ML-hybrid DFT (HSE06) predicts that Bi₈Ge₇MoSe₂₀ [Cm, no. 8] has an estimated band gap of 0.5 eV.

ML-r²SCAN with HSE06's shift gives a-B₀.₇₈Al₀.₂₂ON₀.₃₃ (remark: a learned potential made the glass; this method failed a lab check) an estimated Tauc gap of 5.6 eV.

ML-r²SCAN+rVV10 gives a (110)-oriented CaCu₂SiTe₂S₂ surface [Fmm2, no. 42] a surface energy of 0.5 J/m2.

ML-DFT (r2SCAN) gives an amorphous SiO₂/HfO₂ stack with a layer of yttrium oxide at a cation areal density of 3.6×10¹⁴ cm⁻² (remark: a learned potential made the glass; this method failed a lab check; the HfO2 is largely crystalline) a threshold shift of -0.39 V.